Estimates for ideal, clean interfaces

Compound	Functional	Remark	Interfacial work of separation [J/m2]
TaSi2 (0001) (P6_422) on top of NbTe4 (111) (P4/mcc)	surrogate r2SCAN+rVV10	-	1.7
Cu3Al (001) (Pmmn) on top of NdSe (100) (Fm-3m)	surrogate r2SCAN+rVV10	-	1.74
Fm-3m Pt(110) on Pnma LaYO3(001)	surrogate r2SCAN+rVV10	this method failed a lab check: work of separation	2.02
ZrSiSe (001) (P4/nmm) on top of CaZn2As2 (0001) (P-3m1)	surrogate r2SCAN+rVV10	this method failed a lab check: work of separation	0.5
ZrO2 (100) (Pca2_1) on top of Ba2HfS4 (001) (I4/mmm)	surrogate r2SCAN+rVV10	-	0.99
Nb2B3 (010) (Cmcm) on top of YCuS2 (100) (Pnma)	surrogate r2SCAN+rVV10	this method failed a lab check: work of separation	1.56
P63/mmc Er(10-10) on Cmcm NbB(111)	surrogate r2SCAN+rVV10	-	3.45
FeAl6 (001) (Cmcm) on top of Rh (110) (Fm-3m)	surrogate r2SCAN+rVV10	-	5.63
PdCoO2 (01-12) (R-3m) on top of Li2Se (110) (Fm-3m)	surrogate r2SCAN+rVV10	this method failed a lab check: work of separation	1.16
Cmce BaB2Se6(001) on P-4m2 AlGaAs2(001) [zincblende (100)]	surrogate r2SCAN+rVV10	-	0.27
P42/mnm MnF2(100) on P21/c XeF4(10-2)	surrogate r2SCAN+rVV10	-	0.79
Au(111) on YSi(111) (CrB structure)	surrogate r2SCAN+rVV10	this method has passed no lab check, and failed one on pairs that react	2.24
Ca(001) on Ta-ended TaN(10−11) (tungsten carbide structure)	surrogate r2SCAN+rVV10	this method has passed no lab check, and failed one on pairs that react	2.38
NaTmS2 (0001) (R-3m) on top of TaVO5 (010) (Pnma)	surrogate r2SCAN+rVV10	-	0.56
Ca (111) (Fm-3m) on top of CsN3 (101) (I4/mcm)	surrogate r2SCAN+rVV10	this method failed a lab check: work of separation	0.66
CrB4 (100) (Pnnm) on top of Os (10-10) (P6_3/mmc)	surrogate r2SCAN+rVV10	-	5.34
film of Ta (110) on Nb-terminated NbB2 (0001) (aluminium diboride type)	surrogate r2SCAN+rVV10	this method has passed no lab check, and failed one on pairs that react	5.57
LaS (100) (Fm-3m) on top of VTc (100) (Pm-3m)	surrogate r2SCAN+rVV10	-	2.5
LiZnN (110) (F-43m) on top of GeTe (110) (Fm-3m)	surrogate r2SCAN+rVV10	-	1
Al (111) (Fm-3m) on top of HfH2 (112) (I4/mmm)	surrogate r2SCAN+rVV10	-	2.14
I4/m Nb5Te4(100) on Pm-3m Sr3SnO(100)	surrogate r2SCAN+rVV10	-	0.68
Ag(001) on V2C(111) (ζ-Fe2N structure)	surrogate r2SCAN+rVV10	this method has passed no lab check, and failed one on pairs that react	2.45
LaSe (100) (Fm-3m) on top of Mo2N (001) (I4_1/amd)	surrogate r2SCAN+rVV10	-	1.85
RbHoO2 (0001) (R-3m) on top of PtS2 (0001) (P-3m1)	surrogate r2SCAN+rVV10	-	0.43
Tm (0001) (P6_3/mmc) on top of Fe3Al2Si4 (001) (Cmcm)	surrogate r2SCAN+rVV10	-	3.87
La2SiO5 (010) (P2_1/c) on top of MnO2 (100) (P4_2/mnm)	surrogate r2SCAN+rVV10	-	1.11
Pt3Si (10-1) (C2/m) on top of SmRh (110) (Pm-3m)	surrogate r2SCAN+rVV10	-	3.22
CaSnO3 (010) (Pnma) on top of LaCuOS (001) (P4/nmm)	surrogate r2SCAN+rVV10	-	1.75
YGe (001) (Cmcm) on top of KBr (110) (Fm-3m)	surrogate r2SCAN+rVV10	this method failed a lab check: work of separation	0.53
Cr5B3 (112) (I4/mcm) on top of BaZnOS (010) (Cmcm)	surrogate r2SCAN+rVV10	this method failed a lab check: work of separation	1.76
ZrH2 (101) (I4/mmm) on top of CrB (010) (Cmcm)	surrogate r2SCAN+rVV10	-	3.95
film of Y (0001) on WSi2 (110) (molybdenum disilicide type)	surrogate r2SCAN+rVV10	this method has passed no lab check, and failed one on pairs that react	3.27